Machine-learning estimates.

ZnP2 (P43212) | ML-r2SCAN | effective mass of electrons 0.73 m₀
LiInPdSb (F-43m, #216) | ML-r2SCAN | predicted VBM–CBM gap 0.00 eV
CuMgCdInSe4 (Pc) | ML-r2SCAN+rVV10 | E<sub>f</sub> -0.79 eV/atom
Pb<sub>2</sub>La<sub>2</sub>S<sub>5</sub> (I-4, #82) | ML-r2SCAN (remark: without LO-TO splitting) | ω<sub>max</sub>(Γ) 260 cm^-1